# Estimates from a network trained on simulations (not simulated directly)

Compound & Space group & System & Method & Remark & Result \\
\hline
Sc$_{2}$O$_{3}$-Ta$_{2}$O$_{5}$-HfO$_{2}$ glass (37.1 mol% Sc$_{2}$O$_{3}$ and 24.2 mol% Ta$_{2}$O$_{5}$, balance HfO$_{2}$) & - & - & ML-r²SCAN with HSE06's shift & a learned potential made the glass; this method failed a lab check & predicted Tauc gap 4.97 eV \\
AgAl(SeO$_{4}$)$_{2}$ & P$\bar{3}$ & - & ML-r2SCAN & - & effective hole mass 6.5 m_e \\
LaPt5 on diamond(001) & - & - & ML-r²SCAN with HSE06 band edges & this method failed a lab check & electron injection barrier 4.32 eV \\
Cu$_{2}$BeSiS$_{4}$ & I$\bar{4}$2m & Zr$_{\mathrm{Si}}$ & ML-r²SCAN+rVV10 with HSE06 band edges & further charges may be stable & (-1/0) defect level above the top of the valence band 2.00 eV \\
Sc$_{2}$CoRh & P4/mmm & neutral V$_{\mathrm{Sc}}$, in the scandium-rich limit & ML-r2SCAN & - & formation energy 3.52 eV \\
PbO-TiO$_{2}$-BaO glass (30 mol% TiO$_{2}$ and 10 mol% BaO, balance PbO) & - & - & ML-r²SCAN with HSE06's shift & a learned potential made the glass; this method failed a lab check & predicted Tauc gap 3.12 eV \\
InSiSe3 & P-31m & Ca on Se's site, in the growth that favours it most & ML-r²SCAN+rVV10 with HSE06 band edges & further charges may be stable & formation energy for E$_{F}$ in the middle of the band gap 2.18 eV \\
Ti$_{5}$Mo$_{2}$Zn$_{2}$C$_{6}$ & P$\bar{3}$m1 & - & ML-r²SCAN+rVV10 & - & bulk modulus 205 GPa \\
silver metasilicate (010)/tin dioxide (110) stack & - & - & ML-r²SCAN+rVV10 with HSE06 band edges & - & VBO (Ag$_{2}$SiO$_{3}$ relative to SnO$_{2}$) 1.69 eV \\
Na$_{3}$Ca$_{3}$AlP$_{4}$ & P6$_{3}$mc & Si$_{\mathrm{Al}}$ & an ML model of the study of a defect (r²SCAN, against HSE06's band edges) & further charges may be stable & defect formation energy E$_{f}$ (E$_{F}$ at midgap, most favorable chemical potentials) 0.37 eV \\
MnGaFeTe$_{8}$Ru$_{4}$ & Cm & - & ML-r2SCAN & - & bulk modulus 66 GPa \\
CsTiSe$_{3}$ & P$\bar{1}$ & O$_{\mathrm{Se}}$ & ML-HSE06 & further charges may be stable & (0/+1) defect level above the top of the valence band 0.16 eV \\
Na$_{5}$Sr$_{14}$Ca$_{9}$N$_{8}$ & Pmmn & - & ML-r²SCAN+rVV10 & - & formation enthalpy -0.55 eV atom⁻¹ \\
GaGe$_{3}$Sb & Imma & - & ML-r²SCAN+rVV10 & - & predicted energy band gap 0.00 eV \\
Co$_{4}$Ge$_{4}$MoW & I4/mmm & - & ML-r2SCAN & - & Drude plasma frequency 3.09 eV \\
single-layer bismuth oxychloride contacted by cadmium(0001) & - & - & ML-r²SCAN+rVV10 with HSE06 band edges & this method failed a lab check & electron injection barrier -0.36 eV \\
Pnnm RuSb2(010) on I-42d CuInS2(101) & - & - & ML-r²SCAN+rVV10 with HSE06 band edges & - & VBO (RuSb$_{2}$ relative to CuInS$_{2}$) 0.16 eV \\
gallium monotelluride & P6$_{3}$/mmc & - & ML-r²SCAN, quasi-harmonic to first order & - & r²SCAN orientation-averaged coefficient of linear thermal expansion at 300 K 11.1 ×10⁻⁶ K⁻¹ \\
MgZn$_{2}$Te$_{3}$ & Cc & Mn$_{\mathrm{i}}$ & an ML model of the study of a defect (r²SCAN+rVV10, against HSE06's band edges) & further charges may be stable & defect formation energy E$_{f}$ (E$_{F}$ at midgap, most favorable chemical potentials) 1.66 eV \\
Pd$_{4}$Au$_{3}$Sn$_{2}$(0 0 1) surface & C2/m & - & ML-r2SCAN & - & workfunction 4.79 eV \\
amorphous Si78Co22 oxynitride with 66% N & - & - & ML-r2SCAN & a learned potential made the glass & ε$_{s}$ 8.5 \\
PdSi$_{3}$P$_{4}$(1 0 2) surface & I$\bar{4}$2m & - & an ML model of the study of adsorption in HSE06 (starting from r²SCAN+rVV10's structures) & - & E$_{ad}$ of O using HSE06 -0.22 eV \\
Si$_{0.71}$Sc$_{0.2}$Al$_{0.09}$O$_{1.4}$N$_{0.31}$ glass & - & - & ML-r2SCAN & a learned potential made the glass & predicted E$_{g}$ including tail states 3.45 eV \\
interface of CdSSe (Se fraction 0.375) with InAlAs (In fraction 0.3125), coherently strained to (001)-oriented InP & - & - & ML-HSE06 + spin-orbit coupling & this method failed a lab check & CBO (In$_{0.3125}$Al$_{0.6875}$As relative to CdS$_{0.625}$Se$_{0.375}$) 0.89 eV \\
Ti4VGe3 & I4/mcm & (103) surface & ML-r2SCAN & - & surface formation energy 2.07 J/m^2 \\
MgGe$_{2}$O$_{5}$ & Cmcm & - & ML-r2SCAN & - & mean linear CTE at 300 K 7.1 ×10⁻⁶ K⁻¹ \\
V$_{3}$Ge(100)/yttrium oxide (110) Schottky contact & - & - & ML-r²SCAN+rVV10 with HSE06 band edges & this method failed a lab check & electron injection barrier 1.32 eV \\
Nb & Im-3m & dilute Ti solute & ML-r2SCAN & - & dissolution energy from the elemental solute 0.20 eV \\
Al$_{2}$O$_{3}$/La$_{2}$O$_{3}$-doped SiO$_{2}$ glass (9.9 mol% Al$_{2}$O$_{3}$ and 7 mol% La$_{2}$O$_{3}$) & - & - & ML-HSE06 & a learned potential made the glass & predicted E$_{g}$ including tail states 5.74 eV \\
BaSnN2 & I-42d & neutral Ba vacancy, Ba-rich & ML-r2SCAN & - & formation energy 5.54 eV \\
Hf2Ta6PdS14O7 & C2/m & - & ML-r²SCAN+rVV10 & - & predicted energy band gap 0.22 eV \\
crystalline Hf3TaC4 on amorphous HfO2 & - & - & ML-r2SCAN & a learned potential made the glass; this method failed a lab check & effective workfunction Φ$_{eff}$ 4.08 eV \\